Machine-learning estimates, not calculations

[ML-estimated r2SCAN+rVV10] C2/m HgCdO2(100)/I41/amd YVO4(100) stack: work of separation = 1.1 J/m²
[ML-estimated r2SCAN+rVV10] Pm-3n Nb3Sn(100)/Pca21 ZrO2(100) stack (remark: this method failed a lab check: work of separation): work of separation = 2.4 J/m²